Values estimated by a neural network for materials that may not exist

YAc12 [I4/mmm], (001) surface by ML-DFT (r2SCAN) => mean tensile surface stress (τ11 + τ22)/2 0.49 N/m